According to ML-r²SCAN, a neutral missing O atom (v$_{O}$) in Th$_{7}$ZrO$_{16}$ in R$\bar{3}$m (oxygen chemical potential at its upper limit) has an E$_{f}$ of 6.57 eV.
According to ML-r²SCAN, a neutral missing Al atom (v$_{Al}$) in Al$_{12}$Hf$_{35}$N$_{25}$ in C2/m (aluminum chemical potential at its upper limit) has an E$_{f}$ of 1.06 eV.
According to ML-r²SCAN+rVV10, a neutral missing Ca atom (v$_{Ca}$) in SrCa$_{2}$SnTe$_{4}$ in Fmm2 (calcium chemical potential at its upper limit) has an E$_{f}$ of 4.97 eV.
According to ML-r²SCAN, a neutral La vacancy in LaMgPa4Au6 in P2/m (La-rich) has an E$_{f}$ of 2.80 eV.
At the ML-r²SCAN level, a neutral Si vacancy in CaAl2SiN4 in P1 (Si-rich) shows an E$_{f}$ of 9.42 eV.
At the ML-r²SCAN+rVV10 level, a neutral missing Te atom (v$_{Te}$) in RhSbTe in P2$_{1}$3 (tellurium chemical potential at its upper limit) shows an E$_{f}$ of 3.64 eV.
At the ML-r²SCAN level, a neutral missing Co atom (v$_{Co}$) in BiRu$_{2}$Co$_{6}$ in P$\bar{3}$1m (cobalt chemical potential at its upper limit) shows an E$_{f}$ of 0.85 eV.
At the ML-r²SCAN level, a neutral missing Rb atom (v$_{Rb}$) in RbSc$_{2}$B$_{2}$O$_{2}$ in P$\bar{6}$m2 (rubidium chemical potential at its upper limit) shows an E$_{f}$ of 0.47 eV.
At the ML-r²SCAN level, a neutral Rh vacancy in BRhP in P-62m (Rh-rich) shows an E$_{f}$ of 1.65 eV.
At the ML-r²SCAN level, a neutral missing O atom (v$_{O}$) in Sr$_{2}$PtSnO$_{6}$ in P2$_{1}$/c (oxygen chemical potential at its upper limit) shows an E$_{f}$ of 3.12 eV.
At the ML-r²SCAN level, a neutral missing Ge atom (v$_{Ge}$) in Ra$_{2}$GeO$_{4}$ in P2$_{1}$/c (germanium chemical potential at its upper limit) shows an E$_{f}$ of 8.60 eV.
According to ML-r²SCAN+rVV10, a neutral missing P atom (v$_{P}$) in ZnInAsP in Pmn2$_{1}$ (phosphorus chemical potential at its upper limit) has an E$_{f}$ of 1.20 eV.
At the ML-r²SCAN level, a neutral Ga vacancy in ZrAgGa in P-62m (Ga-rich) shows an E$_{f}$ of 2.46 eV.
According to ML-r²SCAN, a neutral missing O atom (v$_{O}$) in Bi$_{3}$O$_{4}$ in P1 (oxygen chemical potential at its upper limit) has an E$_{f}$ of 2.39 eV.
According to ML-r²SCAN, a neutral In vacancy in ScNi4In3 in I4/mmm (In-rich) has an E$_{f}$ of 1.48 eV.
At the ML-r²SCAN+rVV10 level, a neutral missing Y atom (v$_{Y}$) in KYP$_{2}$S$_{6}$ in P$\bar{1}$ (yttrium chemical potential at its upper limit) shows an E$_{f}$ of 9.09 eV.
According to ML-r²SCAN, a neutral missing Ga atom (v$_{Ga}$) in HfGa in Pnma (gallium chemical potential at its upper limit) has an E$_{f}$ of 2.78 eV.
At the ML-r²SCAN level, a neutral Mo vacancy in In8MoAs7 in F-43m (Mo-rich) shows an E$_{f}$ of 0.42 eV.
According to ML-r²SCAN, a neutral N vacancy in Na8Hf3Sc4TiN12 in P21/m (N-rich) has an E$_{f}$ of 3.36 eV.
At the ML-r²SCAN level, a neutral O vacancy in Y3UZnCd2CoO12 in P21 (O-rich) shows an E$_{f}$ of 3.48 eV.
At the ML-r²SCAN level, a neutral missing Ta atom (v$_{Ta}$) in CuAu$_{2}$TaS$_{4}$ in P$\bar{4}$2m (tantalum chemical potential at its upper limit) shows an E$_{f}$ of 5.73 eV.
At the ML-r²SCAN level, a neutral missing Sc atom (v$_{Sc}$) in Sc$_{4}$Ir$_{3}$Zn in R$\bar{3}$m (scandium chemical potential at its upper limit) shows an E$_{f}$ of 2.67 eV.
According to ML-r²SCAN+rVV10, a neutral missing Pt atom (v$_{Pt}$) in PtSe$_{2}$ in P$\bar{3}$m1 (platinum chemical potential at its upper limit) has an E$_{f}$ of 3.36 eV.
At the ML-HSE level, a neutral missing Se atom (v$_{Se}$) in Mg$_{2}$Cd$_{3}$Se$_{5}$ in I$\bar{4}$m2 (selenium chemical potential at its upper limit) shows an E$_{f}$ of 3.10 eV.